Learned estimates of DFT results:

ML-DFT-r2SCAN run on PtPd3Er4 [Pmm2], (110) surface finished: specific surface energy = 1.3 J m-2